Machine-learning estimates, not calculations

{"compound": "β-silicon carbide", "system": "Cuᵢ–Se_C pair", "method": "surrogate HSE06", "association energy for EF = Ev + Eg/2 (energy released on pairing) [eV]": -0.85}
{"compound": "zinc blende boron nitride", "system": "interstitial bromine diffusion, charge state +1", "method": "estimated HSE06", "migration barrier [eV]": 2.94}
{"compound": "monoclinic HfO2", "space_group": "P21/c", "system": "Re on Hf's site next to interstitial Mn", "method": "ML-HSE06", "association energy for n-type limit, EF = Ec (energy released on pairing) [eV]": 0.47}
{"compound": "B4 zinc oxide", "system": "Coᵢ–Mg_Zn pair", "method": "ML-predicted HSE06", "association energy for n-type limit, EF = Ec (energy released on pairing) [eV]": -0.02}